Values estimated by a neural network (not calculations)

Calculations on KCsGeF6 in R3 with ML-HSE06 yield a predicted electronic band gap of 8.5 eV.
With ML-HSE06, we obtain for PdIrMnSrO7 in C2/c a predicted electronic band gap of 1.5 eV.